Estimates from a network trained on simulations for materials that may not exist

1. interface of In0.1875Al0.125Ga0.6875As with AlP, strained to GaP (001): ML-HSE06 + SOC (remark: this method failed a lab check) VBO (In0.1875Al0.125Ga0.6875As − AlP) 1.33 eV
2. K2BaTiS5(211) (space group P2_12_12_1): ML-DFT-r2SCAN specific surface energy 0.33 J/m²
3. tetragonal CoSn2(101)/trigonal SrMg2Sb2(0001) stack: ML-r2SCAN+rVV10 with HSE06 band edges (remark: this method failed a lab check) n-type Schottky barrier 0.81 eV
4. Na2CN2(101) (I4/mmm) with a cubic PbTe(100) overlayer: ML-r2SCAN+rVV10 with HSE06 band edges VBO (PbTe − Na2CN2) 0.93 eV
5. amorphous In2O3-Y2O3 (molar ratio 88:12): ML-DFT-r2SCAN (remark: a learned potential made the glass) ε(0) 16.4
6. HgCoMnF6 (space group R3): ML-DFT-HSE06 estimated E_gap 2.46 eV
7. Pd14PtCu (space group C2/c): ML-DFT-r2SCAN ΔEf -0.01 eV atom⁻¹
8. K3Sr3GaAs4 (space group P63mc): ML-r2SCAN+rVV10 (remark: without LO-TO splitting) ω_max(Γ) 220 1/cm
9. Mg3Zr4ZnSn2 (space group Pmmm): ML-DFT-r2SCAN intraband plasma frequency 3.16 eV
10. Sr2YTaO6 (space group P21/c): ML-DFT-r2SCAN electron effective mass 0.82 m₀
11. interface of PbTiO3 with PbGeO3, strained to CaTiO3 (001): an ML model of a dielectric-dependent hybrid + SOC (remark: this method failed a lab check) VBO (PbTiO3 − PbGeO3) 0.43 eV
12. In0.5625Ga0.4375P/Al0.5Ga0.5As0.6875P0.3125 on GaAs(001): ML-HSE06 + SOC (remark: this method failed a lab check) VBO (In0.5625Ga0.4375P − Al0.5Ga0.5As0.6875P0.3125) -0.08 eV